Values estimated by a neural network for known or invented materials

rhombohedral AlF3(01-12)/tetragonal K2PtCl4(001) stack; ML-r²SCAN+rVV10 (remark: this method failed a lab check); interfacial work of separation: 0.14 J m⁻²
TaOI2Br in C2/m; ML-r²SCAN+rVV10; estimated electronic band gap: 1.37 eV
Zr4PdRuPtAu in R3; ML-r2SCAN meta-GGA; elastic shear modulus: 36.1 GPa
Zn0.1875Cd0.8125Se/InAs0.25P0.75 on InP(001); ML-HSE06 + spin-orbit coupling (remark: this method failed a lab check); CBO (second layer relative to the first layer): 0.11 eV